ML estimates for real and hypothetical materials

Crystal & Theory & Remark & Result \\
\hline
interface of β-In$_{0.5}$Ga$_{1.5}$O$_{3}$ with β-Al$_{0.5}$In$_{0.25}$Ga$_{1.25}$O$_{3}$ on β-Ga$_{2}$O$_{3}$(001) & an ML model of a dielectric-dependent hybrid with spin–orbit coupling & this method failed a lab check & valence band offset ΔE$_{v}$ (positive if lower in β-Al$_{0.5}$In$_{0.25}$Ga$_{1.25}$O$_{3}$) 0.1 eV \\
interface of β-Al$_{0.5}$Ga$_{1.5}$O$_{3}$ with β-Al$_{0.75}$In$_{0.25}$GaO$_{3}$ on β-Al$_{0.25}$Ga$_{1.75}$O$_{3}$(010) & an ML model of a dielectric-dependent hybrid with spin–orbit coupling & this method failed a lab check & valence band offset ΔE$_{v}$ (positive if lower in β-Al$_{0.75}$In$_{0.25}$GaO$_{3}$) 0.0 eV \\
interface of β-In$_{0.5}$Ga$_{1.5}$O$_{3}$ with β-Al$_{1.25}$In$_{0.5}$Ga$_{0.25}$O$_{3}$ on β-In$_{0.25}$Ga$_{1.75}$O$_{3}$($\bar{2}$01) & an ML model of a dielectric-dependent hybrid with spin–orbit coupling & this method failed a lab check & valence band offset ΔE$_{v}$ (positive if lower in β-Al$_{1.25}$In$_{0.5}$Ga$_{0.25}$O$_{3}$) 0.2 eV \\
interface of SrHf$_{0.5}$Ti$_{0.5}$O$_{3}$ with SrZr$_{0.75}$Hf$_{0.25}$O$_{3}$ on KTaO$_{3}$(001) & an ML model of a dielectric-dependent hybrid with spin–orbit coupling & this method failed a lab check & valence band offset ΔE$_{v}$ (positive if lower in SrZr$_{0.75}$Hf$_{0.25}$O$_{3}$) 0.3 eV \\
interface of Y$_{0.5}$Bi$_{0.5}$Al$_{0.75}$Sc$_{0.25}$O$_{3}$ with K$_{0.5}$Ag$_{0.5}$Ta$_{0.5}$Sb$_{0.5}$O$_{3}$ on LaAlO$_{3}$(001) & an ML model of a dielectric-dependent hybrid with spin–orbit coupling & this method failed a lab check & valence band offset ΔE$_{v}$ (positive if lower in K$_{0.5}$Ag$_{0.5}$Ta$_{0.5}$Sb$_{0.5}$O$_{3}$) 0.9 eV \\
interface of β-Al$_{1.5}$In$_{0.5}$O$_{3}$ with β-Al$_{1.25}$Ga$_{0.75}$O$_{3}$ on β-AlIn$_{0.25}$Ga$_{0.75}$O$_{3}$(010) & an ML model of a dielectric-dependent hybrid with spin–orbit coupling & this method failed a lab check & valence band offset ΔE$_{v}$ (positive if lower in β-Al$_{1.25}$Ga$_{0.75}$O$_{3}$) -0.2 eV \\
β-Al0.75Ga1.25O3/β-Al1.25Ga0.75O3 on β-Al0.5Ga1.5O3(010) & an ML model of a dielectric-dependent hybrid with spin–orbit coupling & this method failed a lab check & valence band offset ΔE$_{v}$ (positive if lower in β-Al$_{1.25}$Ga$_{0.75}$O$_{3}$) 0.1 eV \\
β-As2O3/β-Al1.25Ga0.75O3 on β-Al1.5In0.5O3(001) & an ML model of a dielectric-dependent hybrid with spin–orbit coupling & this method failed a lab check & valence band offset ΔE$_{v}$ (positive if lower in β-Al$_{1.25}$Ga$_{0.75}$O$_{3}$) 0.4 eV \\